Estimated by a model fitted to DFT

With ML-estimated HSE06, we obtain for the Hf monovacancy and the Fe_Hf substitutional defect on neighbouring sites in monoclinic HfO2 (remark: shallow levels aren't counted) a ε(-5/-6) − E_V of 4.31 eV.